{"compound": "SiC", "space_group": "P3m1", "system": "In-for-Si substitution (In_Si)", "method": "an ML model of the study of a defect (r2SCAN, against HSE06's band edges)", "remark": "further charges may be stable", "defect formation enthalpy at mid-gap E_F under the growth conditions most favourable to the defect [eV]": 3.38}
{"compound": "NaBaO(OH)", "space_group": "P21", "system": "Cl in an interstitial position (Cl_i)", "method": "an ML model of the study of a defect (r2SCAN, against HSE06's band edges)", "remark": "further charges may be stable", "defect formation enthalpy at mid-gap E_F under the growth conditions most favourable to the defect [eV]": 2.10}
{"compound": "GaN", "space_group": "P42/mnm", "system": "Ga self-interstitial (Ga_i), in the growth that favours it most", "method": "ML-r2SCAN with HSE06 band edges", "remark": "further charges may be stable", "E_form (E_F at midgap) [eV]": 4.78}
{"compound": "Be2Si2AsP3", "space_group": "C2", "system": "Fe in an interstitial position (Fe_i)", "method": "an ML model of the study of a defect (r2SCAN, against HSE06's band edges)", "remark": "further charges may be stable", "defect formation enthalpy at mid-gap E_F under the growth conditions most favourable to the defect [eV]": 2.69}
{"compound": "Cd4OS3", "space_group": "Pmn21", "system": "Ni-for-O substitution (Ni_O)", "method": "an ML model of the study of a defect (r2SCAN, against HSE06's band edges)", "remark": "further charges may be stable", "defect formation enthalpy at mid-gap E_F under the growth conditions most favourable to the defect [eV]": 1.21}
{"compound": "K2HgGeTe4", "space_group": "I-42m", "system": "Al on Ge's site, in the growth that favours it most", "method": "ML-r2SCAN with HSE06 band edges", "remark": "further charges may be stable", "E_form (E_F at midgap) [eV]": 0.29}
{"compound": "Ra2SnO4", "space_group": "P21/c", "system": "interstitial Sn, in the growth that favours it most", "method": "ML-r2SCAN with HSE06 band edges", "remark": "further charges may be stable", "E_form (E_F at midgap) [eV]": 1.71}
{"compound": "Zn2TeS", "space_group": "Pna21", "system": "Al-for-Zn substitution (Al_Zn), in the growth that favours it most", "method": "ML-r2SCAN with HSE06 band edges", "remark": "further charges may be stable", "E_form (E_F at midgap) [eV]": 0.20}
{"compound": "Bi2OS2", "space_group": "P4/nmm", "system": "interstitial H, in the growth that favours it most", "method": "ML-r2SCAN+rVV10 with HSE06 band edges", "remark": "further charges may be stable", "E_form (E_F at midgap) [eV]": 0.54}
{"compound": "SrPbS4", "space_group": "P4/nbm", "system": "H in an interstitial position (H_i)", "method": "an ML model of the study of a defect (r2SCAN, against HSE06's band edges)", "remark": "further charges may be stable", "defect formation enthalpy at mid-gap E_F under the growth conditions most favourable to the defect [eV]": 1.04}
{"compound": "Cu2HgSiTe3S", "space_group": "Cm", "system": "Na in an interstitial position (Na_i)", "method": "an ML model of the study of a defect (r2SCAN+rVV10, against HSE06's band edges)", "remark": "further charges may be stable", "defect formation enthalpy at mid-gap E_F under the growth conditions most favourable to the defect [eV]": 1.31}
{"compound": "BeZnSn2As4", "space_group": "I-4", "system": "S-for-As substitution (S_As), in the growth that favours it most", "method": "ML-r2SCAN with HSE06 band edges", "remark": "further charges may be stable", "E_form (E_F at midgap) [eV]": 1.55}